Machine-learning estimates, not calculations

Q: What does estimated r²SCAN+rVV10 give for a LaPt2(111) [Fd-3m]/Hf3Si2(110) [P4/mbm] junction?
A: The interfacial work of separation is 3.58 J/m².

Task: estimate the estimated r²SCAN+rVV10 result for a chromium dioxide (100) [P42/mnm]/ThRh3(100) [Pm-3m] junction.
Answer: interfacial work of separation 2.52 J/m²

Q: What does estimated r²SCAN+rVV10 give for a cobalt monosilicide (100) [P213]/Ni2In3(01-11) [P-3m1] junction?
A: The interfacial work of separation is 2.37 J/m².

Task: estimate the estimated r²SCAN+rVV10 result for a NbIr3(110) [Pm-3m]/copper niobium selenide (110) [P-43m] junction (remark: this method failed a lab check: work of separation).
Answer: interfacial work of separation 2.3 J/m²

Q: What does estimated r²SCAN+rVV10 give for a magnesium hydride (100) [P42/mnm]/indium(I) bromide (010) [Cmcm] junction?
A: The interfacial work of separation is 0.22 J/m².

Q: What does estimated r²SCAN+rVV10 give for a tungsten(110) [Im-3m]/copper monotelluride (001) [Pmmn] junction?
A: The interfacial work of separation is 1.76 J/m².

Task: estimate the estimated r²SCAN+rVV10 result for a zirconium disilicide (010) [Cmcm]/barium zinc fluoride (110) [Cmc21] junction (remark: this method failed a lab check: work of separation).
Answer: interfacial work of separation 1.7 J/m²

Task: estimate the estimated r²SCAN+rVV10 result for P63/mmc ZrNi3(10-10) on I41/amd Sn(101).
Answer: interfacial work of separation 3.04 J/m²